compound	space group	theory	volume [Å³ per atom]
W15Al16Bi	F-43m	ML-r2SCAN meta-GGA	15.8